According to ML-r2SCAN+rVV10 with HSE06 band edges, a cubic Au(100) contact to orthorhombic BaMgF₄(010) (remark: this method failed a lab check) has an electron barrier of 3.98 eV.